These calculated values have been blurred a little, so none is exact.

For the Bi–C complex (Bi_Ge–C_Ge) in Ge (germanium), we find the approximate hybrid DFT (HSE06) binding energy of the complex (isolated defects minus complex) for p-type limit, E_F = E_v to be about 0.16 eV.
Approximate DFT (r2SCAN) puts the conduction band offset of Si0.5Ge0.5 with respect to Si for the Si0.5Ge0.5-on-Si(110) heterojunction (remark: the alloy is an ordered stand-in) at -0.07 eV.
[approximate DFT (r2SCAN)] The migration energy barrier E_m parallel to the (0 0 1) plane for diffusion of the O_Se-V_Se complex in hexagonal WSe2 (tungsten(IV) selenide) (P63/mmc, bulk 2H, charge state 0) is about 3.4 eV.
In approximate r2SCAN+rVV10 with HSE06 band edges, the valence band offset of MoSi2N4 with respect to ZrNBr associated with 1L-ZrNBr/1L-MoSi2N4 (remark: this method failed a lab check: barrier for holes) is 1.09 eV.
Method: approximate DFT (r2SCAN); property: E_mig for 3D diffusion; structure: P migration by the interstitial mechanism in Y3Al5O12 (Ia-3d, garnet, charge -1) (remark: In r2SCAN a form with the displaced host atom further from the guest, or the host further rearranged, lies up to 0.3 eV below the lowest compact form); value: about 0.48 eV.
The entry for the La–vacancy complex (La_Al–V_Al) in α-aluminium oxide (R-3c) (remark: La_Al–v_Al can rearrange into a lower defect) records the approximate DFT (r2SCAN) metastable charge-state transition level (-/2-) referenced to the VBM as 1.70 eV.
Our approximate hybrid DFT (HSE06) estimate of the binding energy of the complex (isolated defects minus complex) for neutral defects for C on Al's site next to interstitial O in alpha-Al2O3 (R-3c) is 2.48 eV.
Here the valence band offset of In0.3125Al0.6875P with respect to In0.3125Al0.0625Ga0.625P for the In0.3125Al0.6875P/In0.3125Al0.0625Ga0.625P heterojunction, pseudomorphic on In0.3125Al0.6875P(001) is given by approximate HSE06 + SOC as -0.5 eV.
The approximate PBE0 value of the charge-state transition level (-/2-) referenced to the VBM for the Y–vacancy complex (Y_Al–V_N) in AlN (aluminium nitride) is about 5.77 eV.
System: substitutional Sb on Ge site 4, coordinated by 1 Ti, 3 Ge and 1 Si, in atomic layer 2 of the Si0.5Ge0.5/amorphous Ti0.33(Si,Ge)0.67 interface (sample 4); functional: approximate HSE06 + SOC; ΔE_seg (bulk reference): -0.52 eV.
The entry for MoTe2 on PtO2 records the approximate r2SCAN+rVV10 with HSE06 band edges conduction band offset of MoTe2 with respect to PtO2 as about 0.11 eV.
The electron tunneling barrier that approximate r2SCAN with hybrid band edges, after melting in r2SCAN assigns to amorphous Hf0.8La0.2O1.9 on Ge (remark: this method failed its lab check) is 2.67 eV.
For the C-doped Cu Σ19(116) grain boundary (dopants in interstitial positions 1 and 3 plus the roomy substitutional position), the mean segregation energy ΔE_seg per point defect expected from approximate LDA (VASP, on a learned potential's structure) is -1.36 eV.
Modelling the Si–Si complex (Si_Al–Si_Al) in AlN (aluminium nitride) with approximate DFT (r2SCAN), one finds that the metastable charge-state transition level (+/0) referenced to the VBM is about 3.3 eV.
